| Compound | Symmetry | Case | Theory | Remark | Result |
|---|---|---|---|---|---|
| Sr₂BiVO₆ | No. 225 | - | ML-r2SCAN+U and HSE06 | - | static dielectric constant κ 128 |
| Tl3In on amorphous SiO2 | - | - | ML-r2SCAN | a learned potential made the glass | rigid work of separation 0.09 J/m2 |
| Sc2GeHfO2 | P-4m2 | (102) surface | ML-r2SCAN | - | surface energy γ 1.22 J/m2 |
| a-ZrO₂/Be₃Ir interface, with 4.5 interfacial O atoms per nm² | - | - | ML-r2SCAN | a learned potential made the glass; this method failed a lab check | effective work function 3.73 eV |
| ThAg₂ | No. 191 | - | ML-r2SCAN | - | shear modulus G 31.6 GPa |
| YScZn2Te3O9 | P21 | - | ML-HSE06 | - | predicted band-gap energy 2.70 eV |
| V(110) on an YF₃(001) substrate | - | - | ML-r2SCAN+rVV10 with HSE06 band edges | - | Φ_Bn 3.39 eV |
| Y₃ScSi₃ | No. 62 | - | ML-r2SCAN | - | mean linear CTE at 300 K 9.9 ×10⁻⁶ K⁻¹ |
| Ba₁₀Si₂Al₂IrTa₂W₃O₃₀ | No. 71 | - | ML-r2SCAN+U | - | predicted band-gap energy 0.47 eV |
| Cu(111) on a TiB(101) substrate | - | - | ML-r2SCAN+rVV10 | this method failed a lab check | interfacial cleavage energy 3.45 J/m2 |
| BeCdS₂ | No. 147 | - | ML-r2SCAN and r2SCAN+rVV10 | - | ε_∞ 5.35 |
| antimony | No. 194 | dilute limit of Y doping | ML-r2SCAN | - | solution energy relative to the elemental solute -1.13 eV |
| In0.3125Al0.6875As/Al0.9375Ga0.0625As0.375Sb0.625 on In0.25Ga0.75As(110) | - | - | ML-HSE06 + spin-orbit coupling | this method failed a lab check | VBO (In₀.₃₁₂₅Al₀.₆₈₇₅As relative to Al₀.₉₃₇₅Ga₀.₀₆₂₅As₀.₃₇₅Sb₀.₆₂₅) -0.66 eV |
| C₁₅H₁₁CrNO₃ | No. 81 | - | ML-HSE06 | - | predicted band-gap energy 4.06 eV |
| Ba4Sr2In2Ga4Cu3 | P4/mbm | - | ML-r2SCAN | - | plasma energy ħω_p 2.30 eV |
| Y₂LuNb₃Ge₂O₁₅ | No. 14 | - | ML-r2SCAN | - | ε_∞ 5.03 |
| a-HfSiO₄/largely disordered Ti₃Ba interface | - | - | ML-r2SCAN | a learned potential made the glass | rigid work of separation 3.04 J/m2 |
| Rb₂Tl₂Ni₃F₁₀ | No. 2 | - | ML-r2SCAN+U and HSE06 | - | ε_∞ 2.65 |
| P21 HfZrO4(001) [ferroelectric hafnia (100)] on Cmcm ZrSi2(021) | - | - | ML-r2SCAN+rVV10 | this method failed a lab check | work of separation (WoS) 1.52 J/m2 |
| NbC/Cd₂SeTe(001) metal-semiconductor junction | - | - | ML-r2SCAN | - | γ_int 0.79 J/m2 |
| amorphous Sc40Hf38La22 oxide | - | - | ML-r2SCAN | a learned potential made the glass | low-frequency dielectric constant 21.3 |
| AlGeTe | No. 166 | Al_Ge + Ge_Al antisite pair, charge: 0 | ML-r2SCAN+rVV10 | - | formation energy of a close antisite pair 1.09 eV |
| amorphous Si₀.₆P₀.₂₃Mg₀.₁₇Ox | - | - | ML-r2SCAN+rVV10 | a learned potential made the glass | elastic modulus (E) 64 GPa |
| Nd₄Ge₆O₁₇Se | No. 146 | - | ML-r2SCANh | 4f levels left out | predicted band-gap energy 3.66 eV |
| CaK2(CO3)2 | R-3 | (01-18) surface, from the bulk band edges | ML-HSE06 | - | ionization potential (IP) 6.11 eV |
| V₅Te₈ | No. 12 | - | ML-PBEsol + spin-orbit coupling | - | electrical resistivity at 300 K 172 uOhm cm |
| amorphous Hf–Si–N–H (23 at.% Hf, 39 at.% Si, 17 at.% N and 21 at.% H, ρ = 2.523 g/cm³) | - | - | ML-r2SCAN | a learned potential made the glass | low-frequency dielectric constant 16.6 |
| (101) Be₇ZnCd₈Te₁₆ surface | No. 141 | from the bulk band edges | ML-HSE06 | - | ionization potential (IP) 5.68 eV |
| silver indium oxide | No. 166 | point defect Sn_In | ML-r2SCAN with HSE06 band edges | further charges may be stable | (+/0) thermodynamic transition level above the valence band edge 1.51 eV |
| MgCdInO₃ | No. 199 | - | ML-r2SCAN | - | enthalpy of formation -1.81 eV atom⁻¹ |
| (010) Sc₅V₃Co₆Si₆ surface | No. 13 | - | ML-r2SCAN | - | surface energy γ 2.12 J/m2 |
| amorphous Si44Mg32Y24 oxide | - | - | an ML model of a learned potential | - | mass density ρ_m 3.35 g/cm³ |